Q: What does ML-DFT-r2SCAN give for LiDyF₄ (space group No. 14)?
A: The low-frequency dielectric constant is 9.

Q: What does ML-PBEsol+U give for SiCrTaO6 (space group P42nm)?
A: The low-frequency dielectric constant is 19.

Task: estimate the ML-r²SCAN and r²SCAN+rVV10 result for Ba₃CaCe₄P₈ (space group No. 166).
Answer: low-frequency dielectric constant 34

Q: What does ML-r²SCAN and r²SCAN+rVV10 give for KPrTe₄ (space group No. 125)?
A: The low-frequency dielectric constant is 12.

Q: What does ML-DFT-r2SCAN give for Nd₃NS₃ (space group No. 62)?
A: The low-frequency dielectric constant is 18.

Task: estimate the ML-r²SCAN+U and HSE06 result for Mg₃Mn₆V₁₀Cu₄O₃₈ (space group No. 38).
Answer: low-frequency dielectric constant 11

Q: What does ML-r²SCAN and r²SCAN+rVV10 give for Cd₁₄TiSe₁₆ (space group No. 113)?
A: The low-frequency dielectric constant is 10.

Q: What does ML-DFT-r2SCAN give for MgPdBr₆ (space group No. 148)?
A: The low-frequency dielectric constant is 9.

Q: What does ML-HSEsol give for AgCu₄Br₅ (space group No. 20)?
A: The low-frequency dielectric constant is 6.2.

Q: What does ML-DFT-r2SCAN give for Sr4LiHf2GaC4N12 (space group P-1)?
A: The low-frequency dielectric constant is 17.

Q: What does ML-r²SCAN and r²SCAN+rVV10 give for Na₂PuSe₂S (space group No. 12)?
A: The low-frequency dielectric constant is 14.

Task: estimate the ML-DFT-r2SCAN result for Y₁₀CuPdS₁₆ (space group No. 9).
Answer: low-frequency dielectric constant 19

Q: What does ML-DFT-r2SCAN give for CeSb₂TeO₉ (space group No. 4)?
A: The low-frequency dielectric constant is 20.

Task: estimate the ML-DFT-r2SCAN result for Sr₄SeS₃ (space group No. 31).
Answer: low-frequency dielectric constant 10

Q: What does ML-r²SCAN+U+rVV10 and PBEsol+U give for CdInBr₃ (space group No. 62)?
A: The low-frequency dielectric constant is 24.

Task: estimate the ML-PBE0 result for Ac₂B₂W₂SeO₁₅ (space group No. 225).
Answer: low-frequency dielectric constant 12

Q: What does ML-r²SCAN, with HSE06's ε∞ give for La₂W₃O₁₂ (space group No. 198)?
A: The low-frequency dielectric constant is 7.

Q: What does ML-DFT-r2SCAN give for LaBi(AsO₄)₂ (space group No. 131)?
A: The low-frequency dielectric constant is 22.

Task: estimate the ML-r²SCAN+U, with HSE06's ε∞ result for Ca2FeAlO5 (space group Pnma).
Answer: low-frequency dielectric constant 15

Task: estimate the ML-r²SCAN+U+rVV10 and HSE06 result for ZnFe₇Si₄O₁₆ (space group No. 31).
Answer: low-frequency dielectric constant 9

Task: estimate the ML-r²SCAN+U and HSE06 result for Ba₂LaSbO₆ (space group No. 225).
Answer: low-frequency dielectric constant 26

Task: estimate the ML-r²SCAN and HSE06 result for Na₃FeN₂ (space group No. 72).
Answer: low-frequency dielectric constant 10

Q: What does ML-DFT-r2SCAN give for C₂₃H₁₅NO (space group No. 2)?
A: The low-frequency dielectric constant is 4.1.

Task: estimate the ML-r²SCAN, with HSE06's ε∞ result for Sr₄Gd₂Bi₂Co₃NiTa₄O₂₄ (space group No. 2).
Answer: low-frequency dielectric constant 32

Task: estimate the ML-r²SCAN+U+rVV10 and HSE06 result for Fe(Sb₂H₅)₂(SeO₄)₂ (space group No. 2).
Answer: low-frequency dielectric constant 10

Q: What does ML-DFT-r2SCAN give for SrCaZnN₂ (space group No. 107)?
A: The low-frequency dielectric constant is 17.

Q: What does ML-DFT-r2SCAN give for Ga2SnO4 (space group Ama2)?
A: The low-frequency dielectric constant is 15.

Q: What does ML-DFT-r2SCAN give for Ca₂SeF₂ (space group No. 139)?
A: The low-frequency dielectric constant is 12.

Task: estimate the ML-r²SCAN+rVV10 result for Ca₂InF₇ (space group No. 62).
Answer: low-frequency dielectric constant 8

Task: estimate the ML-DFT-r2SCAN result for Mg5Sc2P2O13 (space group I-4m2).
Answer: low-frequency dielectric constant 11

Q: What does ML-r²SCAN+U and HSE06 give for MnV8Co2PtS12O12 (space group P1)?
A: The low-frequency dielectric constant is 14.

Task: estimate the ML-DFT-r2SCAN result for SrLi₂O₂ (space group No. 15).
Answer: low-frequency dielectric constant 11